Estimates for ideal, clean interfaces

| Formula | Method | Remark | W_sep [J/m²] |
|---|---|---|---|
| cubic Nb3Te(111)/monoclinic Hf2Te(100) interface | ML-predicted r2SCAN+rVV10 | - | 2.33 |
| cubic TaN(100)/rhombohedral NaRhO2(10-14) interface | ML-predicted r2SCAN+rVV10 | this method failed a lab check: work of separation | 2.9 |
| tetragonal TiAl3(001)/cubic GaP(100) interface | ML-predicted r2SCAN+rVV10 | this method failed a lab check: work of separation | 2.88 |
| hexagonal Nd(0001)/rhombohedral Ga2O3(01-12) interface | ML-predicted r2SCAN+rVV10 | this method failed a lab check: work of separation | 2.45 |
| TiN(001)/MgCO3(10−14) interface | ML-predicted r2SCAN+rVV10 | this method failed a lab check: a work of adhesion's change between two substrates | 0.63 |
| cubic PbS(110)/tetragonal AgInSe2(110) interface | ML-predicted r2SCAN+rVV10 | - | 0.8 |
| monoclinic BaBiO3(10-1)/cubic BaF2(110) interface | ML-predicted r2SCAN+rVV10 | - | 0.75 |
| Hf(0001) on PbF2(111) (fluorite structure) | ML-predicted r2SCAN+rVV10 | this method failed a lab check: a work of adhesion's change between two substrates | 2.48 |
| orthorhombic BaZnOS(110)/trigonal CaMg2N2(0001) interface | ML-predicted r2SCAN+rVV10 | - | 1.54 |
| P42/mnm IrO2(100) on P-4m2 Ga2AsP(112) [zincblende (110)] | ML-predicted r2SCAN+rVV10 | this method failed a lab check: work of separation | 1.99 |
| I41/amd HfSiO4(101) on F-43m AgI(110) | ML-predicted r2SCAN+rVV10 | - | 0.57 |
| tetragonal TiAlN2(001) [rock salt (100)]/tetragonal PdS(001) interface | ML-predicted r2SCAN+rVV10 | this method failed a lab check: work of separation | 2.61 |